Q: What does ML-DFT (PBEsol) give for the (21-2) facet of triclinic cerium titanium nitride (Ce7Ti4N12) (P-1, no. 2)?
A: The work function Φ is 2.53 eV.